Estimated by a model fitted to DFT

ML-r2SCAN+rVV10 run on CoAl (100)/KGa3 (112) interface (remark: this method failed a lab check: work of separation) finished: work of separation = 3.44 J/m²
ML-r2SCAN+rVV10 run on RhSi (100)/MgPSe3 (0001) interface (remark: this method failed a lab check: work of separation) finished: work of separation = 0.64 J/m²
ML-r2SCAN+rVV10 run on LaPb3 (100)/MgCN2 (01-12) interface (remark: this method failed a lab check: work of separation) finished: work of separation = 0.83 J/m²
ML-r2SCAN+rVV10 run on TaB (010)/RuSi (110) interface (remark: this method failed a lab check: work of separation) finished: work of separation = 5.11 J/m²
ML-r2SCAN+rVV10 run on Pt (100)/monoclinic MoO2 (010) interface finished: work of separation = 1.87 J/m²
ML-r2SCAN+rVV10 run on Fm-3m NaH(100) on R-3 La4Ti3O12(10-14) finished: work of separation = 0.66 J/m²
ML-r2SCAN+rVV10 run on TiO2 (101) [I41/amd]/cubic C (100) interface finished: work of separation = 2.85 J/m²
ML-r2SCAN+rVV10 run on TiRe (110)/MgB4 (100) interface (remark: this method failed a lab check: work of separation) finished: work of separation = 3.47 J/m²
ML-r2SCAN+rVV10 run on Ba (110)/Si2N2O (010) (sinoite structure) (remark: this method failed its lab check) finished: work of separation = 2.15 J/m²
ML-r2SCAN+rVV10 run on Pn-3m Cu2O(111) on Pnnm FeAs2(010) finished: work of separation = 1.64 J/m²
ML-r2SCAN+rVV10 run on Co2AlSi2 (11-20)/Al (100) interface finished: work of separation = 2.78 J/m²
ML-r2SCAN+rVV10 run on PtTe (0001)/SrSb2O6 (10-11) interface (remark: this method failed a lab check: work of separation) finished: work of separation = 0.39 J/m²
ML-r2SCAN+rVV10 run on CuAu (101)/Nb2C (0001) (anti-CdI2 structure) (remark: this method has passed no lab check, and failed one on pairs that react) finished: work of separation = 3.97 J/m²
ML-r2SCAN+rVV10 run on triclinic HfZrO4 (001) [baddeleyite (001)]/SrO (100) interface finished: work of separation = 1.58 J/m²
ML-r2SCAN+rVV10 run on NiMnSb (110)/NbSi2 (10-10) interface finished: work of separation = 2.54 J/m²
ML-r2SCAN+rVV10 run on AuZn (110)/Pd5B2 (201) interface finished: work of separation = 2.77 J/m²
ML-r2SCAN+rVV10 run on ZrB2 (0001)/RbLaO2 (10-14) interface (remark: this method failed a lab check: work of separation) finished: work of separation = 0.77 J/m²
ML-r2SCAN+rVV10 run on Fd-3m TiW(100) [bcc (100)] on P63cm GdInO3(10-10) (remark: this method failed a lab check: work of separation) finished: work of separation = 2.85 J/m²
ML-r2SCAN+rVV10 run on LaFeO3 (100)/ScF3 (110) interface finished: work of separation = 1.77 J/m²
ML-r2SCAN+rVV10 run on MgCN2 (11-20)/BaWO4 (101) interface finished: work of separation = 0.81 J/m²
ML-r2SCAN+rVV10 run on Pbam Ru5Si3(010) on I4/mcm Ta2Ni(101) finished: work of separation = 5.52 J/m²
ML-r2SCAN+rVV10 run on SrGa4 (103)/Mo3B2 (100) interface finished: work of separation = 2.78 J/m²
ML-r2SCAN+rVV10 run on WSi2 (110)/InAs (111)A interface (remark: this method failed a lab check: work of separation) finished: work of separation = 1.68 J/m²
ML-r2SCAN+rVV10 run on Cs (111)/MoSe2 (0001) interface (remark: this method failed a lab check: work of separation) finished: work of separation = 0.53 J/m²